Surrogate-model predictions for known or invented materials.

With ML-r2SCAN meta-GGA, we obtain for a-ZrO<sub>2</sub> with an Al<sub>3</sub>Sn metal gate (remark: a learned potential made the glass; this method failed a lab check) an effective workfunction Φ<sub>eff</sub> of 3.67 eV.